Neither calculated nor measured, every value below is a machine-learned model's estimate of what the named method would find. Some random noise has been added.

At the ML-estimated HSE06 level, the pair binding energy (neutral defects, > 0 is attractive) for a complex of chlorine in an interstitial position and a substitutional sodium impurity in cubic diamond (C) is 7.15 eV.
In this work, the binding energy (positive if they attract) (between neutral defects) for interstitial Hf next to interstitial vanadium in wurtzite BeO (P63mc) at the ML-estimated HSE06 level is 0.0 eV.
Property: binding energy (positive if they attract) (between neutral defects); system: the complex formed by Si-site vanadium and a H interstitial defect in β-N4Si3; ML-estimated HSE06 value: 1.49 eV.
The ML-estimated r2SCAN solute segregation energy (energy with the dopant at its preferred interface site less that with it in the semiconductor) for the Mg-on-Si substitution at the Cd/Si(111) interface (remark: an idealized interface) is -1.5 eV.
The value we adopt for the ML-estimated HSE06 binding energy (positive if they attract) (between neutral defects) of an oxygen monovacancy complexed with a molybdenum interstitial in fluorite CeO2 is about 0.7 eV.
The ML-estimated HSE06 functional places the binding energy Eb (neutral pair from neutral constituents, energy cost of separating the pair) for H_i–La_Ga in gallium(III) arsenide (GaAs) at 1.3 eV.
System: Sn(100) on B-terminated ScB₂(112̄1) with F at 0.50 monolayer coverage between them (remark: not checked against measurements); functional: ML-estimated r2SCAN; relaxed work of separation (cost per unit area of detaching the film, with the impurity on the more favourable face): about 0.8 J/m².
In the case of Ag at an interstitial site placed at the NbC-on-Si(001) interface (remark: an idealized interface), the dopant segregation energy (positive if the dopant prefers the semiconductor interior to every interface site) from ML-estimated r2SCAN is -1.9 eV.
